Surrogate-model predictions

Task: estimate the ML-r2SCAN+rVV10 result for Ni(111) on a Ti-terminated Ti2GaC(0001) (211 MAX structure) substrate (remark: this method has passed no lab check, and failed one on pairs that react).
Answer: interfacial work of separation 5.4 J/m^2

Q: What does ML-r2SCAN+rVV10 give for Pnma Sn2S3(001) on I-42m Ag2ZnSnS4(110)?
A: The interfacial work of separation is 0.3 J/m^2.

Task: estimate the ML-r2SCAN+rVV10 result for Cmcm TaB(010) on Pnma CoB(001).
Answer: interfacial work of separation 5.6 J/m^2

Q: What does ML-r2SCAN+rVV10 give for I-42d CuAlTe2(001) on Fm-3m SrSe(100)?
A: The interfacial work of separation is 0.3 J/m^2.

Q: What does ML-r2SCAN+rVV10 give for Pnma Ni2Ge(100) on Fm-3m Ag(100)?
A: The interfacial work of separation is 2.1 J/m^2.

Q: What does ML-r2SCAN+rVV10 give for P-62m Pd2Si(0001) on P-6m2 TaN(11-20)?
A: The interfacial work of separation is 3.3 J/m^2.

Task: estimate the ML-r2SCAN+rVV10 result for P-3m1 Ag2F(01-11) on C2/m AlNbO4(110) (remark: this method failed a lab check: work of separation).
Answer: interfacial work of separation 1.3 J/m^2

Task: estimate the ML-r2SCAN+rVV10 result for Cu(001) on Si-ended CoSi(111) (FeSi structure) (remark: this method has passed no lab check, and failed one on pairs that react).
Answer: interfacial work of separation 3.3 J/m^2

Task: estimate the ML-r2SCAN+rVV10 result for P-62m TaN(10-11) on P63/mmc Hf2S(0001).
Answer: interfacial work of separation 4.6 J/m^2

Q: What does ML-r2SCAN+rVV10 give for Fd-3m YPt2(100) on I4/mcm Mo2B(001)?
A: The interfacial work of separation is 3.9 J/m^2.

Task: estimate the ML-r2SCAN+rVV10 result for P4/mmm FePt(100) on Pnnm PtGe2(010).
Answer: interfacial work of separation 3 J/m^2

Task: estimate the ML-r2SCAN+rVV10 result for Pm-3m VIr3(100) on Pm-3m SrTiO3(100) (remark: this method failed a lab check: work of separation).
Answer: interfacial work of separation 3.8 J/m^2

Task: estimate the ML-r2SCAN+rVV10 result for P3121 BaZnO2(01-12) on F-43m GaSb(100).
Answer: interfacial work of separation 1.2 J/m^2

Q: What does ML-r2SCAN+rVV10 give for C2/m TiO(20-1) on I4/mmm PbF4(001) (remark: this method failed a lab check: work of separation)?
A: The interfacial work of separation is 6.9 J/m^2.

Task: estimate the ML-r2SCAN+rVV10 result for Na(110) on a Li3PO4(010) (lithiophosphate structure) substrate (remark: this method failed a lab check: a work of adhesion's change between two substrates).
Answer: interfacial work of separation 0.4 J/m^2

Q: What does ML-r2SCAN+rVV10 give for P63/mmc Mo2GaC(0001) on I4/mmm Ba4As2O(101) (remark: this method failed a lab check: work of separation)?
A: The interfacial work of separation is 1.7 J/m^2.